Machine-learning estimates for real and hypothetical materials.

Task: estimate the ML-r2SCAN+rVV10 result for cubic LaPt2(111) deposited on rhombohedral KNdTe2(10-14) (remark: this method failed a lab check).
Answer: interface separation energy 1.25 J/m^2

Task: estimate the ML-r2SCAN+rVV10 result for cubic Nb3Ge(100) deposited on orthorhombic KNbO3(100) (remark: this method failed a lab check).
Answer: interface separation energy 1.32 J/m^2

Task: estimate the ML-r2SCAN+rVV10 result for β-Mg2Si(110) deposited on orthorhombic Rb2PtS2(011) (remark: this method failed a lab check).
Answer: interface separation energy 0.50 J/m^2

Task: estimate the ML-r2SCAN+rVV10 result for orthorhombic BaZnOS(110) deposited on cubic CdS(110) (remark: this method failed a lab check).
Answer: interface separation energy 0.97 J/m^2

Task: estimate the ML-r2SCAN+rVV10 result for Fm-3m ZrC(100) on P63/mcm Zr5Ge3(10-10) (remark: this method failed a lab check).
Answer: interface separation energy 2.95 J/m^2

Q: What does ML-r2SCAN+rVV10 give for Fd-3m ZnGa2O4(110) on F-43m GaAs(100) (remark: this method failed a lab check)?
A: The interface separation energy is 1.34 J/m^2.

Q: What does ML-r2SCAN+rVV10 give for tetragonal InGaSb2(112) [zincblende (110)] deposited on tetragonal LaOF(001), lattice match 2 (remark: this method failed a lab check)?
A: The interface separation energy is 0.73 J/m^2.

Task: estimate the ML-r2SCAN+rVV10 result for cubic Cu3NbS4(110) deposited on cubic BaO(100) (remark: this method failed a lab check).
Answer: interface separation energy 0.88 J/m^2

Task: estimate the ML-r2SCAN+rVV10 result for P2/c GdTaO4(010) on P4/mmm TiAlN2(110) [rock salt (100)], fit 4 (remark: this method failed a lab check).
Answer: interface separation energy 1.35 J/m^2

Q: What does ML-r2SCAN+rVV10 give for Pm-3m ScRh3(111) on P63/mmc AgCoO2(0001) (remark: this method failed a lab check)?
A: The interface separation energy is 2.58 J/m^2.

Task: estimate the ML-r2SCAN+rVV10 result for cubic ZnSe(110) deposited on tetragonal TlSe(110), lattice match 3 (remark: this method failed a lab check).
Answer: interface separation energy 0.30 J/m^2

Q: What does ML-r2SCAN+rVV10 give for rock-salt InTe(100) deposited on cubic PtP2(100) (remark: this method failed a lab check)?
A: The interface separation energy is 1.22 J/m^2.